Output of a DFT surrogate for known or invented materials (not first-principles results).

Calculations on Cd1 Ni1 Pd2 (P4/mmm) with ML-r²SCAN yield a shear modulus of 47.1 GPa.
Calculations on B3 H8 Na1 (P2_1/m) with ML-r²SCAN yield an electronic permittivity of 2.50.